Estimates, from a fitted model

# ML-estimated bulk modulus [gigapascals]; ML-estimated modulus of rigidity [GPa]
GdVGe₂, 100 60
P2₁/c Mn₃P₂S₈, 38 20.0
Mo₃Sb₂.₇Te₄.₃, 64 38.2
Er₅Mg₃Ge₄Pt₃, 100 55
AlRu2Gd2, 100 40.3
Pd₂Y₃, 71 13.4
Cmcm W6Br2O11, 100 52
Cr₂GeO₄, 130 70
Fd3̄m CdCr₁.₉₅Mo₀.₀₅O₄, 200 59
Rb2ZrBr6, 13 7.2
InGe₇, 67 37.0
RbSrF3, 43 21.8
Cs₀.₉₆Tl₀.₀₄Sb₂S₄, 20 11.4
Lu₂Si₄CN₆, 180 122
GdSiO₄, 150 62
Pnma PtBr₂, 18 8.4